Estimates for ideal, clean interfaces

Calculations on Fm-3m Al(110) on R-3m TlSbTe2(11-20) with ML-predicted r2SCAN+rVV10 (remark: this method failed a lab check: work of separation) yield a work per unit area to separate the interface into two free surfaces of 0.71 J m⁻². Calculations on cubic NdB<sub>6</sub>(111) on top of rhombohedral Th<sub>3</sub>N<sub>4</sub>(0001) with ML-predicted r2SCAN+rVV10 (remark: this method failed a lab check: work of separation) yield a work per unit area to separate the interface into two free surfaces of 1.46 J m⁻². Calculations on the Sr(111)/B-terminated YB<sub>2</sub>(0001) (aluminium diboride structure) interface with ML-predicted r2SCAN+rVV10 (remark: this method has passed no lab check, and failed one on pairs that react) yield a reversible work per unit area to separate the interface into two free surfaces of 3.23 J m⁻². Calculations on cubic AcH<sub>2</sub>(111) on top of D03 Fe<sub>3</sub>Al(111) with ML-predicted r2SCAN+rVV10 yield a work per unit area to separate the interface into two free surfaces of 2.53 J m⁻². With ML-predicted r2SCAN+rVV10, we obtain for tetragonal FePt(001) on top of C15 YNi<sub>2</sub>(111) a work per unit area to separate the interface into two free surfaces of 3.52 J m⁻². Calculations on Pmmn CuTe(001) on I4/mmm TiAl3(101) with ML-predicted r2SCAN+rVV10 yield a work per unit area to separate the interface into two free surfaces of 1.2 J m⁻². Calculations on P42/mnm CrO2(110) on P63/mmc Zr(10-11) with ML-predicted r2SCAN+rVV10 yield a work per unit area to separate the interface into two free surfaces of 5.27 J m⁻². Calculations on cubic Fe(111) on top of chalcopyrite CaGeN<sub>2</sub>(110) with ML-predicted r2SCAN+rVV10 (remark: this method failed a lab check: work of separation) yield a work per unit area to separate the interface into two free surfaces of 2.54 J m⁻². Calculations on Al(111) on MoN-ended MoN(11−20) (δ-MoN structure) with ML-predicted r2SCAN+rVV10 (remark: this method has passed no lab check, and failed one on pairs that react) yield a reversible work per unit area to separate the interface into two free surfaces of 3.2 J m⁻². Calculations on AuCu3-type TmIn<sub>3</sub>(110) on top of cubic InSb(110) with ML-predicted r2SCAN+rVV10 (remark: this method failed a lab check: work of separation) yield a work per unit area to separate the interface into two free surfaces of 1.38 J m⁻². With ML-predicted r2SCAN+rVV10, we obtain for tetragonal Bi<sub>2</sub>O<sub>2</sub>Te(112) on top of hexagonal SrIn<sub>2</sub>P<sub>2</sub>(0001) a work per unit area to separate the interface into two free surfaces of 1.12 J m⁻². With ML-predicted r2SCAN+rVV10, we obtain for tetragonal Zr<sub>3</sub>Ge(100) on top of cubic TbHg(100) a work per unit area to separate the interface into two free surfaces of 2.87 J m⁻². With ML-predicted r2SCAN+rVV10, we obtain for monoclinic Nb<sub>2</sub>Se<sub>3</sub>(10-1) on top of cubic Ge(110) (remark: this method failed a lab check: work of separation) a work per unit area to separate the interface into two free surfaces of 0.88 J m⁻². With ML-predicted r2SCAN+rVV10, we obtain for B2 TbMg(100) on top of monoclinic InTaO<sub>4</sub>(110) (remark: this method failed a lab check: work of separation) a work per unit area to separate the interface into two free surfaces of 3.22 J m⁻². With ML-predicted r2SCAN+rVV10, we obtain for hexagonal Co(0001) on top of WC-type ZrTe(10-11) a work per unit area to separate the interface into two free surfaces of 3.05 J m⁻². Calculations on Al3Sc(111) on Bi2O3(010) (bismite structure) with ML-predicted r2SCAN+rVV10 (remark: this method failed a lab check: a work of adhesion's change between two substrates) yield a reversible work per unit area to separate the interface into two free surfaces of 1.2 J m⁻².